Formula  Symmetry  System  Theory  ΔE<sub>f</sub> [eV]
CuMgSiO4  Pnma  neutral O vacancy, O-rich  ML-r²SCAN  4.34
ErNi2ScO5  Pmc2_1, no. 26  neutral vacant Ni site (Va_{Ni}), Ni-rich  ML-r²SCAN+U  2.89
Pd<sub>6</sub>MnCr  P4/mmm  V<sub>Cr</sub><sup>0</sup> defect, Cr-rich conditions  ML-r²SCAN  1.77
LaPd2Ag3  P6/mmm  neutral Pd vacancy, Pd-rich  ML-r²SCAN  1.23
La<sub>2</sub>PoO<sub>2</sub>  I4/mmm  V<sub>O</sub><sup>0</sup> defect, O-rich conditions  ML-r²SCAN  6.83
Al<sub>2</sub>Ni<sub>9</sub>Ta  P4/mmm  V<sub>Ta</sub><sup>0</sup> defect, Ta-rich conditions  ML-r²SCAN  3.91
MgTiO3  I4/mcm  neutral O vacancy, O-rich  ML-r²SCAN  5.14
ordered Mg<sub>0.5</sub>Hg<sub>0.25</sub>Cd<sub>0.25</sub>Se  I-42m  V<sub>Cd</sub><sup>0</sup> defect, Cd-rich conditions  ML-r²SCAN  3.78